The following values are all machine-learning estimates of the named functional's results, rather than calculations or measurements. Some random noise has been added.

The surrogate HSE06 prediction for the interstitial trapping energy (energy before capture minus energy after, neutral charge states throughout) of a single H interstitial attached to a cluster of four N substituted next to a vacancy in Si is 1.8 eV.
Within surrogate HSE06, the neutral-pair binding energy (positive when the pair is more stable than its separate neutral parts) for Se substituting for Ge with the Ru_i defect as its nearest neighbour in Ge (Fd-3m) comes to 1.4 eV.
The short answer is that the surrogate HSE06 total complex binding energy (summed formation energies of the neutral constituents minus that of the neutral cluster) for a vacant site bordered by two Mg and one Al in substitutional positions in Si is 4.8 eV.
As for an extra Cu atom between lattice sites added to a vacancy whose nearest neighbours include two Sn in Ge (Fd-3m), the trapping energy (energy released when the neutral cluster binds one more neutral interstitial) with surrogate HSE06 comes out at 2.71 eV.
The defect binding energy (pair and separate parts all uncharged, positive means bound) for Ge (Fd-3m) containing vanadium at a site normally held by Ge and the Ru_Ge substitutional defect as nearest neighbours, according to surrogate HSE06, is 2.1 eV.
We report the surrogate HSE06 capture energy (drop in energy on adding one neutral interstitial to the neutral cluster) for the defect in germanium made by adding interstitial Li to a complex of one vacancy and four N on adjoining lattice sites as about 2.1 eV.
Question: For the nearest-neighbour pair of C on the Si sublattice and one P atom in place of a host Si atom in SiGe (F-43m), what is the binding energy (energy released when two neutral defects form a neutral pair) in surrogate HSE06? Answer: 0.7 eV.
Method: surrogate HSE06; property: incremental binding energy (separate cluster and interstitial minus the combined complex, all neutral); structure: a single Cl interstitial attached to the BV cluster in silicon; value: about 4.4 eV.
According to surrogate HSE06, the association energy (energy released on pairing, with all species neutral) for substitutional In on the Ge site and O on the Ge sublattice on neighbouring sites in SiGe, ordered as zinc blende (the real alloy is random) equals about 1.3 eV.
Applied to a vacant site bordered by two In and two Al in substitutional positions in Ge (Fd-3m), surrogate HSE06 gives the total association energy (energy released when the vacancy and all dopants come together, all species neutral) as 3.1 eV.
For a complex of substitutional Hf on the Ge site and interstitial Co at nearest-neighbour separation in Ge, we find the surrogate HSE06 neutral-pair binding energy to be 1.2 eV.
Turning to the 1NN complex of Te at a site normally held by Ge with one Pd atom in place of a host Ge atom in Ge (Fd-3m) (remark: all defects neutral), the surrogate HSE06 pairwise binding energy amounts to 2.1 eV.
For a single Sb3BV defect in silicon, we find the surrogate HSE06 overall cluster binding energy (all species neutral, positive when more stable than the fully separated parts) to be 5.4 eV.
With exchange and correlation described by surrogate HSE06, the binding energy (energy released when two neutral defects form a neutral pair) for Si with interstitial W sitting right next to a single Hf atom replacing Si is 1.6 eV.
